Q: What does ML-r2SCAN give for a (20-1) slab of Cr2TiTe4 (C2/m)?
A: The WF is 4.58 eV.